Estimates, from a fitted model

compound | ML-estimated index of refraction
LiYBe3F10 = 1.36
Ni₀.₂₁Mg₀.₇₉Sb₂O₄ = 2.05
W₃Ni₂Cs₂O₁₂ = 1.90
Si₀.₁₈Ge₂.₈₂Bi₄O₁₂ = 2.14
SrAs₂O₆ = 1.78
ZrNa₂O₂ (space group No. 36) = 2.11
ReNa₅N₄ = 2.03
FeGeGa₂O₆ = 1.93